Approximate values: calculated results with some random noise added.

The entry for cubic HfC (100)/zinc-blende ZnTe (110) (remark: this method failed a lab check: a barrier's change between two metals on one substrate) records the approximate r2SCAN+rVV10 with HSE06 band edges Schottky barrier to the valence band as 0.15 eV.
Estimated Schottky barrier to the valence band for Zr2Rh on Si(111) (remark: this method failed its lab check) (approximate r2SCAN with HSE06 band edges): about 0.93 eV.
Approximate r2SCAN with HSE06 band edges predicts the Schottky barrier to the valence band for the Tb/AlN (0001) metal-semiconductor junction (remark: this method failed its lab check; 4f levels left out) to be about 4.21 eV.
Within the approximate r2SCAN+rVV10 with HSE06 band edges approximation, the Schottky barrier to the valence band for TiSi2 (010) [Cmcm]/chalcopyrite AgInTe2 (110) (remark: this method failed a lab check: a barrier's change between two metals on one substrate) takes the value 1.33 eV.
The approximate r2SCAN with HSE06 band edges result for the Schottky barrier to the valence band of the C49-TiSi2/InAs (110) metal-semiconductor junction (remark: this method failed a lab check: a barrier's change between two contacts on one III–V crystal; this method failed a lab check: a barrier's change between two nitrides or other such compounds on Si or Ge) is 0.17 eV.
With exchange and correlation described by approximate r2SCAN+rVV10 with HSE06 band edges, the Schottky barrier to the valence band for monoclinic Co2Al9 (101)/antifluorite Li2O (111) (remark: this method failed a lab check: a barrier's change between two metals on one substrate) is 4.14 eV.
Evaluating the Schottky barrier to the valence band for the Y3Ge5/AlGaAs2 (001) metal-semiconductor junction (remark: this method failed a lab check: a barrier's change between two contacts on one III–V crystal; this method failed a lab check: a barrier's change between two nitrides or other such compounds on Si or Ge) with approximate r2SCAN with HSE06 band edges gives 1.15 eV.
Going by approximate r2SCAN with HSE06 band edges, the Schottky barrier to the valence band for AuSb2 on Ge(001) (remark: this method failed its lab check) should be about -0.2 eV.
Approximate r2SCAN+rVV10 with HSE06 band edges | monoclinic Ni3Sn4 (100)/orthorhombic ZnSiN2 (120) (remark: this method failed a lab check: a barrier's change between two metals on one substrate) | Schottky barrier to the valence band | about 1.65 eV
The approximate r2SCAN+rVV10 with HSE06 band edges value of the Schottky barrier to the valence band for cubic RuAl (110)/spinel ZnAl2S4 (110) (remark: this method failed a lab check: a barrier's change between two metals on one substrate) is 2.17 eV.
The value we adopt for the approximate r2SCAN with HSE06 band edges Schottky barrier to the valence band of the HfMo2/ZnO (0001) metal-semiconductor junction (remark: this method failed its lab check) is 2.8 eV.
